Estimated by a model fitted to DFT

ML-predicted hybrid DFT (HSE06) gives Br on O's site next to interstitial Co in HfO2 (Pca21) a binding energy for neutral defects (energy cost of separating the pair) of 0.97 eV. surrogate hybrid DFT (HSE06) gives B on Zr's site next to Ge on Zr's site in monoclinic ZrO2 (P21/c) a binding energy for neutral defects (energy cost of separating the pair) of 0.59 eV. ML-estimated hybrid DFT (HSE06) predicts that Si_i diffusion in θ-Al2O3 (C2/m) (q = +2) has a migration barrier of 0.95 eV. surrogate hybrid DFT (HSE06) predicts that the phosphorus-manganese pair (P_Si–Mn_i) in 3C-SiC (remark: shallow levels aren't counted) has a (3+/2+) CTL above the VBM of 0.38 eV.